Estimated by a model fitted to DFT

Re(0001) on NaTaO3(001) (orthorhombic perovskite structure) by surrogate r2SCAN+rVV10 (remark: this method failed a lab check: a work of adhesion's change between two substrates) => separation work 1.2 J/m2
R-3c AlF3(0001) on R-3m KPrTe2(0001) by surrogate r2SCAN+rVV10 => ideal work of separation (W_sep) 0.6 J/m2
YNi2(111)/potassium arsenide (0001) stack by surrogate r2SCAN+rVV10 (remark: this method failed a lab check: work of separation) => ideal work of separation (W_sep) 1 J/m2
zirconium monotelluride (10-10)/RbTmO2(10-14) stack by surrogate r2SCAN+rVV10 (remark: this method failed a lab check: work of separation) => ideal work of separation (W_sep) 0.4 J/m2
I-43d Bi4Ge3O12(100) on Pnma SrCO3(101) by surrogate r2SCAN+rVV10 => ideal work of separation (W_sep) 0.5 J/m2
palladium monosilicide (011) (MnP type) with a tungsten(110) overlayer by surrogate r2SCAN+rVV10 (remark: this method has passed no lab check, and failed one on pairs that react) => separation work 3.8 J/m2
P-3m1 TiSe2(0001) on P4/mbm Hf3Ge2(100) by surrogate r2SCAN+rVV10 => ideal work of separation (W_sep) 1.8 J/m2
I4/mcm Cr5B3(001) on Fm-3m SrO(100) by surrogate r2SCAN+rVV10 (remark: this method failed a lab check: work of separation) => ideal work of separation (W_sep) 1.7 J/m2
Co2AlSi2(0001)/ZrNi3(0001) stack by surrogate r2SCAN+rVV10 => ideal work of separation (W_sep) 3.8 J/m2
molybdenum(110)/silver aluminum telluride (110) stack by surrogate r2SCAN+rVV10 (remark: this method failed a lab check: work of separation) => ideal work of separation (W_sep) 2 J/m2
cubic lanthanum(100)/titanium trialuminide (112) stack by surrogate r2SCAN+rVV10 => ideal work of separation (W_sep) 2.1 J/m2
magnesium antimonate (001)/aluminum tantalate (010) stack by surrogate r2SCAN+rVV10 => ideal work of separation (W_sep) 3.3 J/m2
P4/mbm Hf3Si2(100) on Pnma IrSi(011) by surrogate r2SCAN+rVV10 => ideal work of separation (W_sep) 3.6 J/m2
Pm-3n Nb3Sn(100) on Pm-3n V3Si(100) by surrogate r2SCAN+rVV10 => ideal work of separation (W_sep) 4.1 J/m2
Nb5Se4(110)/Ta5B6(010) stack by surrogate r2SCAN+rVV10 => ideal work of separation (W_sep) 2.3 J/m2
SrSn(001)/bcc tungsten(110) stack by surrogate r2SCAN+rVV10 => ideal work of separation (W_sep) 2.1 J/m2
hexagonal cobalt(10-11)/CuAu(101) stack by surrogate r2SCAN+rVV10 => ideal work of separation (W_sep) 3.3 J/m2
Fm-3m Ca(110) on P21/m Ir4Si5(001) by surrogate r2SCAN+rVV10 => ideal work of separation (W_sep) 2.3 J/m2
Pm-3m VTc(110) on F-43m BeS(110) by surrogate r2SCAN+rVV10 (remark: this method failed a lab check: work of separation) => ideal work of separation (W_sep) 1.8 J/m2
hafnium dodecaboride (100)/niobium-tin(100) stack by surrogate r2SCAN+rVV10 => ideal work of separation (W_sep) 5 J/m2
dinickel silicide (100)/lead telluride (100) stack by surrogate r2SCAN+rVV10 (remark: this method failed a lab check: work of separation) => ideal work of separation (W_sep) 1.7 J/m2
tantalum monoboride (010)/YGe(010) stack by surrogate r2SCAN+rVV10 => ideal work of separation (W_sep) 3.5 J/m2
magnesium(10-11)/V3B4(001) stack by surrogate r2SCAN+rVV10 => ideal work of separation (W_sep) 3.2 J/m2
CuBSe2(101)/thallium chloride (110) stack by surrogate r2SCAN+rVV10 => ideal work of separation (W_sep) 0.6 J/m2